Machine-learning estimates for possibly hypothetical materials (not first-principles results)

Calculations on a Zn antisite on the As site (Zn_{As}) in As2FeO7Zn (P21/c, #14) (at the chemical potential limit most favorable to the defect) with ML-r2SCAN with HSE06 band edges (remark: further charges may be stable) yield a defect formation energy E^f for a mid-gap Fermi level of 2.97 eV. With ML-HSE06, we obtain for N40RhSi29 (Pm, #6) a high-frequency dielectric constant of 4.42. Calculations on Ba2CeF12Ge (Fm-3m, #225) with ML-r2SCAN yield a CBM effective mass of 48 m₀. With ML-r2SCAN+rVV10, we obtain for Ca2Pt2Sn (C2/c, #15) a formation energy from the elements of -1.01 eV atom⁻¹. With ML-r2SCAN+rVV10, we obtain for amorphous 53.6SiO2-34.6HfO2-11.7Al2O3 (mol%) (remark: a learned potential made the glass) a Young's modulus of elasticity of 92 GPa. With ML-r2SCAN+rVV10, we obtain for H20C24SeN9ClO9 (P-1, #2) a m_h* of 10.3 m₀. Calculations on amorphous S23Si17Se41Te19 with ML-r2SCAN+rVV10 (remark: a learned potential made the glass) yield a density of 3.70 g/cm³. With ML-r2SCAN, we obtain for CHf5Sb3 (P63/mcm, #193) an estimated band gap of 0.00 eV.